Estimates only: a machine-learned model predicted what each named method would give, and no value below is a calculation or measurement. Some random noise has been added.

If you need the stepwise interstitial binding energy for germanium containing a single F interstitial attached to a vacant site bordered by four C in substitutional positions (remark: all defects neutral), ML-estimated HSE06 gives 1.9 eV.
Within ML-estimated HSE06, the binding energy (drop in energy from two distant neutral defects to one neutral pair) for Ca on the B sublattice with F substituting for N as its nearest neighbour in cubic BN comes to 5.9 eV.
For an extra Fe atom between lattice sites at the Si(001) face beneath a layer of Ti3Au (remark: an idealized interface), ML-estimated r2SCAN gives the best-site segregation energy as about -2.8 eV.
The pairwise binding energy obtained with ML-estimated HSE06 for an interstitial Ag atom paired with the Ga-on-Sn substitution at nearest-neighbour distance in rutile SnO2 (remark: all defects neutral) is 3.57 eV.
According to ML-estimated HSE06, the neutral complex binding energy for Ni on the Ge sublattice with one Nb atom in place of a host Ge atom as its nearest neighbour in germanium equals 1.4 eV.
Turning to Nb occupying one Si site and P substituting for Ge on neighbouring sites in SiGe, ordered as zinc blende (the real alloy is random), the ML-estimated HSE06 pair binding strength (energy by which the neutral pair lies below its separate neutral constituents) amounts to about 1.5 eV.
Turning to the GdSi/SiGe(001) heterointerface hosting substitutional C (remark: an idealized interface), the ML-estimated r2SCAN segregation energy (best interface site versus semiconductor bulk, negative values favour pile-up) amounts to -2.8 eV.
ML-estimated HSE06 | a pair of adjacent defects in polar orthorhombic HfO2 comprising an extra Ni atom between lattice sites and a vacancy on the Hf sublattice | neutral complex binding energy | 8.5 eV
The ML-estimated r2SCAN value of the best-site segregation energy for a single Au interstitial at the interface of Si(110) with an overlayer of Nb3Rh (remark: an idealized interface) is -2.7 eV.
The predicted segregation energy per dopant atom for one vanadium atom in an interstitial position at the Ge(001) face beneath a layer of Hf2Si (remark: an idealized interface), using ML-estimated r2SCAN, is -2.86 eV.
For a defect pair in SiGe, ordered as zinc blende (the real alloy is random) with the Nb interstitial next to N substituting for Si, we find the ML-estimated HSE06 pair binding strength (energy by which the neutral pair lies below its separate neutral constituents) to be about 2.31 eV.
